Please note that all values here are machine-learned estimates of the indicated method's results, not actual calculations or measurements. Some random noise has been added.

The ML-predicted HSE complex binding energy (neutral defects, energy released on pairing) for a Br atom occupying a S lattice site neighboring an interstitial Sc atom (Br_S–Sc_i) in 2H-moly disulfide is 0.5 eV.
The binding energy of the complex for neutral pair from neutral constituents (positive if bound) obtained with ML-predicted HSE for the oxygen self-interstitial adjacent to a sulfur dopant on an oxygen site in antiferrodistortive strontium titanate is 0.65 eV.
We report the ML-predicted HSE binding energy (energy released when two neutral defects form a neutral pair) for the nearest-neighbour configuration of a single Mo vacancy and an added boron atom on top of the layer in single-layer MoS2 as 5.3 eV.
Turning to a defect pair of a C substitutional on Al and a S interstitial defect in theta-aluminum(III) oxide, the ML-predicted HSE binding energy (positive if they attract) (between neutral defects) amounts to 4.2 eV.
The binding energy (positive if they attract) (between neutral defects) for a missing Al atom neighboring a substitutional Mo impurity at the Al site in zinc blende AlAs (F-43m, No. 216), according to ML-predicted HSE, is 0.9 eV.
For Br at the O position paired with a Pt interstitial in tetragonal strontium titanium oxide, the binding energy (positive if they attract) (between neutral defects) expected from ML-predicted HSE is 0.3 eV.
Here the E_b for neutral pair from neutral constituents (positive if bound) for the Al–B complex (Al_{i}–B_{Ga}) in beta-gallia is given by ML-predicted HSE as 2.1 eV.
In the case of an Ag–Te defect pair (Ag_i–Te_Se) in 2H-tungsten diselenide (P6_3/mmc, No. 194), the binding energy (positive if they attract) (between neutral defects) from ML-predicted HSE is 0.1 eV.
We consider a B–Nb defect pair (B_Sn–Nb_i) in cassiterite (tin dioxide), for which the ML-predicted HSE binding energy (positive if they attract) (between neutral defects) is 5.84 eV.
The ML-predicted HSE result for the binding energy (positive if they attract) (between neutral defects) of Ag on Hf's site next to interstitial vanadium in HfO2 (Pca21) is 6.49 eV.
Modelling a nearest-neighbor Bi(Te)–P(Te) pair in cubic CdTe with ML-predicted HSE, one finds that the pairing energy (neutral defects, energy released on pairing) is 0.71 eV.
Turning to a boron–copper defect pair (B_Si–Cu_Zr) in zircon (ZrSiO4), the ML-predicted HSE binding energy (> 0 is attractive) for neutral defects amounts to about 1.15 eV.
